# Approximate values from a learned model for materials that may not exist (not first-principles results)

[ML-r²SCAN+rVV10 with HSE06 band edges] CdF2 (110) (fluorite type) with a Ni (111) overlayer: n-SBH = 0.74 eV
[ML-r²SCAN+rVV10] SrSe6Cl2 (P21/c): conduction-band effective mass = 1.28 mₑ
[ML-DFT (r2SCAN)] Sr3Ni2B2N3 (I4/mmm): average linear thermal expansion coefficient at 300 K = 11.0 ppm/K
[ML-HSE06+D3] MgZrS2 (P63/mmc): estimated VBM–CBM gap = 0.74 eV
[ML-r²SCAN+rVV10] Ag2CuHfS4 (I-4): estimated VBM–CBM gap = 0.00 eV
[ML-r²SCAN+rVV10 with HSE06 band edges] SrIn2O4 (001) (Pnma)/AlAs (100) (F-43m) interface: Ev(SrIn2O4) - Ev(AlAs) = -2.63 eV
[ML-r²SCAN+rVV10] Sr-terminated SrHfO3 (101) (orthorhombic perovskite type) with a CuAu (101) overlayer (remark: this method failed a lab check): ideal work of separation (W_sep) = 0.97 J/m²
[ML-DFT (r2SCAN)] amorphous SiO2/HfO2 with a mixed-oxide dipole layer (50% U, 50% Mo) (remark: a learned potential made the glass; this method failed a lab check; the HfO2 is largely crystalline): Vth change = -0.258 V
[ML-DFT (r2SCAN)] Si36.5Ca4.1O24.4N35.1 glass (remark: a learned potential made the glass): static relative permittivity = 7.7
[ML-DFT (r2SCAN)] Mg3ZnRe2PN9 (Amm2): ion-clamped dielectric constant = 5.39
[ML-DFT (r2SCAN)] Ag2GaAlSe4 (I-4): effective mass (holes) = 0.89 mₑ
[ML-DFT (r2SCAN)] orthorhombic SrBeI4 (No. 62): shear modulus = 6.9 GPa
[ML-HSE06+SOC] InxGa1−xAs (x = 0.4375)/InxAl1−xAs (x = 0.25) heterostructure, (110) orientation, at the in-plane lattice constant of GaSb (remark: this method failed a lab check): Ev(In0.4375Ga0.5625As) - Ev(In0.25Al0.75As) = 0.29 eV
[ML-hybrid DFT (HSE06)] monoclinic NbSnMo2Rh2O15 (No. 12): estimated VBM–CBM gap = 0.20 eV
[ML-DFT (r2SCAN)] HgAs2S4 (P1): formation enthalpy = -0.14 eV/atom
[ML-DFT (r2SCAN)] tetragonal RbInTe2 (No. 140), (100) face: surface formation energy = 0.19 J/m²
[ML-hybrid DFT (HSE06)] rhombohedral Li2ZrTeO6 (No. 146): estimated VBM–CBM gap = 4.93 eV
[ML-DFT-PBEsol] In2SnPd9 (P4mm): estimated VBM–CBM gap = 0.00 eV
[ML-r²SCAN+rVV10] MoO2 (010) (P2_1/c) on La4Ti3O12 (10-14) (R-3) (remark: this method failed a lab check): separation work = 1.32 J/m²
[ML-r²SCAN+rVV10] rhombohedral zinc metatitanate (No. 148), (0001) face: VBM depth below vacuum = 6.63 eV
[an ML model of a dielectric-dependent hybrid+SOC] NaxAg1−xTaO3 (x = 0.5)/La0.5Y0.5Ga0.25Sc0.75O3 heterostructure, (001) orientation, at the in-plane lattice constant of LaAl0.5Lu0.5O3 (remark: this method failed a lab check): Ec(La0.5Y0.5Ga0.25Sc0.75O3) - Ec(Na0.5Ag0.5TaO3) = 2.54 eV
[ML-DFT (r2SCAN)] AlLu/ZrO2 stack (remark: a learned potential made the glass; this method failed a lab check): effective work function of the metal on the dielectric = 3.61 eV
[ML-r²SCAN+rVV10] Ti12.8Zr9.7Sc8Hf4.2O65.3 glass (remark: a learned potential made the glass): density = 5.14 g cm⁻³
[an ML model of a dielectric-dependent hybrid+SOC] SrxPb1−xHfO3 (x = 0.5)/KTaxNb1−xO3 (x = 0.5) heterostructure, (001) orientation, at the in-plane lattice constant of La0.5Y0.5ScO3 (remark: this method failed a lab check): Ec(KTa0.5Nb0.5O3) - Ec(Sr0.5Pb0.5HfO3) = -1.64 eV
[ML-G0W0 with spin-orbit coupling] triclinic Ba2LaZr3AsO8 (No. 2): estimated VBM–CBM gap = 2.04 eV
[ML-DFT (r2SCAN)] LaCo9Ge4 (I4/mcm), (100) surface: workfunction = 3.84 eV
[ML-DFT (r2SCAN)] cubic Ba8Rh4As (No. 227), Ba–Rh exchange defect, charge: 0: close anti-site pair energy = 2.60 eV
[ML-r²SCAN with HSE06's shift] Te17Hf13.2La3.7O66 glass (remark: a learned potential made the glass; this method failed a lab check): estimated optical band gap (Tauc) = 3.86 eV
[ML-HSE06 on a learned potential's paths] TlP3O9 (P21/m), Tl migration by the vacancy mechanism, charge: 3, path: the easiest: migration barrier = 1.67 eV
[ML-hybrid DFT (HSE06)] monoclinic C14H6As4O7 (No. 4): estimated VBM–CBM gap = 3.17 eV
[ML-r²SCAN+U] rhombohedral Ag2CoO2 (No. 166): formation enthalpy = -0.64 eV/atom
[ML-r²SCAN+rVV10 with HSE06 band edges] CuAlO2 (10-10) (P6_3/mmc) with a ZrPtGe (101) (Pnma) overlayer, coincidence cell 3 (remark: this method failed a lab check): n-SBH = 1.29 eV